According to ML-r2SCAN+rVV10, Y9Bi2P3 (#194) has a universal anisotropy index of 0.199.
At the ML-r2SCAN+U+rVV10 level, CsCr(AsH3)6(ClO4)2Cl2 (#148) shows a universal anisotropy index of 1.26.
At the ML-r2SCAN level, Ag2Au2Ge (#12) shows a universal anisotropy index of 2.43.
According to ML-r2SCAN, La2Pd4ZnAl3 (#115) has a universal anisotropy index of 4.8.
According to ML-r2SCAN+rVV10, RhSbF8 (#11) has a universal anisotropy index of 2.72.
According to ML-r2SCAN, BaSrCu4Ge2 (#187) has a universal anisotropy index of 3.2.
At the ML-r2SCAN level, BaHf2Pd2Rh13 (#38) shows a universal anisotropy index of 0.42.
According to ML-r2SCAN, HfZr2Pd4As4 (Pm) has a universal anisotropy index of 0.193.
According to ML-r2SCAN, Y5Bi11S21O3 (#19) has a universal anisotropy index of 0.48.
At the ML-r2SCAN+rVV10 level, Pb2KCrO6 (#2) shows a universal anisotropy index of 4.9.
According to ML-r2SCAN, Zr7Zn3CoNiAgAu (#1) has a universal anisotropy index of 1.28.
According to ML-r2SCAN, BaZn2Ge2 (#139) has a universal anisotropy index of 0.278.
According to ML-r2SCAN, Mg3Mn4Co3NiIr3 (#216) has a universal anisotropy index of 1.30.
According to ML-r2SCAN, Cs2Ba (#194) has a universal anisotropy index of 1.56.
According to ML-r2SCAN, Al2W3O12 (Pbcn) has a universal anisotropy index of 0.36.
According to ML-r2SCAN, LiZr9Sc15Mn2 (Cmcm) has a universal anisotropy index of 0.34.